ML estimates for known or invented materials (not calculations).

Formula; Space group; Theory; Imaginary dielectric function ε2 (interband only) at 1 eV
Ru2CoNiN; P4/mmm; ML-r2SCAN meta-GGA; 54
CaMg3Sc7IrPt4; Cmcm; ML-r2SCAN meta-GGA; 36
Ca2In7Sn2Hg2; Pm-3m; ML-r2SCAN meta-GGA; 70
Ca5NiIr2; Pbam; ML-r2SCAN meta-GGA; 27
Ca3GeCo2; P4/mmm; ML-r2SCAN meta-GGA; 23
W3NSi3; Pnma; ML-r2SCAN meta-GGA; 24
Ca8Mg3NbAl4; P4mm; ML-r2SCAN meta-GGA; 36
Y2N5Cu5; Pmmm; ML-r2SCAN meta-GGA; 12
Ta2Be12In4Ni; Pmm2; ML-r2SCAN meta-GGA; 34
Sc5Mn7Si2B2As3; Cm; ML-r2SCAN meta-GGA; 28
Fe7Co3Pd33Au7; Immm; ML-r2SCAN meta-GGA; 47
ZnSn2Ga9; P4/mmm; ML-r2SCAN meta-GGA; 72
WPSe5; Cmcm; ML-r2SCAN+rVV10; 9
Al3GaTeRh6Se3; P4mm; ML-r2SCAN meta-GGA; 22
HfScNbAu; P4mm; ML-r2SCAN meta-GGA; 41
CaY3ScAl2Ag2; P3m1; ML-r2SCAN meta-GGA; 37
MnCoGa2; P4/mmm; ML-r2SCAN meta-GGA; 23
YSc3In4; P4/mmm; ML-r2SCAN meta-GGA; 33
ScCuPdZn; F-43m; ML-r2SCAN meta-GGA; 23
LaHf7Sc14Al42Rh2; Pnma; ML-r2SCAN meta-GGA; 39
ScTa3Cr4; P-4; ML-r2SCAN meta-GGA; 34
Ni2Cu3; Cmcm; ML-r2SCAN meta-GGA; 37
PtFeRuGe2; Cm; ML-r2SCAN meta-GGA; 32
ScPt4Al; Cmcm; ML-r2SCAN meta-GGA; 33